Surrogate-model predictions

Calculations on the P-O pair (P_O–Oᵢ) in o-hafnium dioxide (space group No. 29) with ML-predicted HSE06 yield a binding energy Eb (P_O³⁺ + Oᵢ⁰ → (P_O-Oᵢ)³⁺, energy released on pairing) of 4.33 eV.
Calculations on the Ag-Ga pair (Ag_Zr–Ga_Hf) in ordered Hf₀.₅Zr₀.₅O₂ (space group No. 7) (chemically ordered alloy) with ML-HSE06 yield a binding energy Eb (Ag_Zr⁻ + Ga_Hf⁻ → (Ag_Zr-Ga_Hf)²⁻, energy released on pairing) of 0.43 eV.
Calculations on Liᵢ migration in zinc-blende ZnS (q = +1) with ML-estimated HSE06 yield a migration barrier of 0.55 eV.
Calculations on Mg on Si's site next to vanadium (V, which isn't a vacancy) on C's site in 3C-SiC (space group F-43m) with surrogate HSE06 yield a binding energy Eb (Mg_Si⁻ + vanadium_C⁺ → (Mg_Si-vanadium_C)⁰, energy released on pairing) of 2.11 eV.
With estimated r²SCAN, we obtain for Snᵢ migration in zinc-blende ZnSe (q = +2) a migration barrier of 1.1 eV.
Calculations on C on Si's site next to interstitial vanadium (V, which isn't a vacancy) in diamond cubic Si (space group Fd-3m) with ML-HSE06 yield a binding energy Eb (C_Si⁰ + vanadiumᵢ⁺ → (C_Si-vanadiumᵢ)⁺, energy released on pairing) of 0.08 eV.
With ML-HSE06, we obtain for Cl on O's site next to W on Si's site in HfSiO4 (space group I41/amd) a binding energy Eb (Cl_O⁻ + W_Si⁰ → (Cl_O-W_Si)⁻, energy released on pairing) of 1.63 eV.
Calculations on the Mg-Mn pair (Mg_In–Mn_In) in c-indium sesquioxide with ML-HSE06 yield a binding energy Eb (Mg_In⁻ + Mn_In⁰ → (Mg_In-Mn_In)⁻, energy released on pairing) of 0.03 eV.
Calculations on the Nb-vacancy pair (Nb_B–V_N) in boron nitride (BN) (space group No. 216) with ML-estimated HSE06 yield a binding energy Eb (Nb_B⁰ + V_N⁰ → (Nb_B-V_N)⁰, energy released on pairing) of 5.37 eV.
Calculations on a defect pair of a Zr antisite on the O site and a vanadium interstitial in monoclinic zirconium oxide with estimated HSE06 (remark: shallow levels aren't counted) yield a (6+/5+) charge transition level above the VBM of 2.23 eV.
With ML-HSE06, we obtain for Fe migration by the interstitial mechanism in Al2O3 (space group R-3c) (corundum, charge 0) a migration barrier of 2.03 eV.
Calculations on the Ag-Zn pair (Ag_Ga–Zn_Ga) in cubic gallium(III) arsenide with ML-estimated HSE06 yield a binding energy Eb (Ag_Ga⁻ + Zn_Ga⁻ → (Ag_Ga-Zn_Ga)²⁻, energy released on pairing) of -0.18 eV.
Calculations on the Ag-Si pair (Ag_Ga–Si_O) in β-gallia with estimated HSE06 yield a binding energy Eb (Ag_Ga²⁻ + Si_O⁴⁺ → (Ag_Ga-Si_O)²⁺, energy released on pairing) of 3.99 eV.
With ML-r²SCAN, we obtain for Zrᵢ migration in zinc-blende ZnTe (q = +2) a migration barrier of 1.24 eV.
Calculations on the Al-Zr pair (Al_Ti–Zr_Ti) in anatase titania with ML-estimated HSE06 yield a binding energy Eb (neutral defects, energy released on pairing) of 0.03 eV.
Calculations on vacancy-assisted diffusion of substitutional Te on N sites in wurtzite aluminium nitride (q = +2) with estimated HSE06 yield a migration barrier of 4.87 eV.
With ML-estimated HSE06, we obtain for N on Ge's site next to interstitial N in diamond-cubic Ge (space group Fd-3m) a binding energy Eb (n-type limit, EF = Ec, energy released on pairing) of 1.51 eV.
With ML-estimated HSE06, we obtain for Ti migration by the vacancy mechanism in C (space group Fd-3m) (diamond-cubic, on C's site, paired with a vacancy of C, charge 0) a migration barrier of 8.9 eV.
Calculations on W on Y's site next to interstitial Cu in cubic Y2O3 (space group Ia-3) with surrogate HSE06 (remark: shallow levels aren't counted) yield a (-/2-) charge transition level above the VBM of 5.25 eV.
With ML-predicted HSE06, we obtain for the B-La pair (B_Si–La_Si) in β-trisilicon tetranitride (space group No. 176) (remark: shallow levels aren't counted) a (0/-) charge transition level above the VBM of 1.29 eV.
With ML-estimated HSE06, we obtain for the Be-Se pair (Be_Ge–Se_O) in rutile germanium oxide (remark: shallow levels aren't counted) a (+/0) charge transition level above the VBM of 1.44 eV.
With surrogate r²SCAN, we obtain for Inᵢ migration in cuprite dicopper oxide (q = +3) a migration barrier of 0.59 eV.
Calculations on the Te-Na pair (Te_O–Naᵢ) in disilicon dinitride oxide (Si₂N₂O) (space group No. 36) with estimated HSE06 yield a binding energy Eb (p-type limit, EF = Ev, energy released on pairing) of -0.8 eV.
Calculations on the vacancy-vacancy pair (V_Ga–V_Ga) in wurtzite gallium(III) nitride (space group No. 186) with ML-HSE06 (remark: shallow levels aren't counted) yield a (2+/+) charge transition level above the VBM of 0.35 eV.